{"formula": "amorphous W47Ti38Y15 oxide", "xc": "ML-r2SCAN+rVV10", "remark": "a learned potential made the glass", "E_form [eV per atom]": -2.80}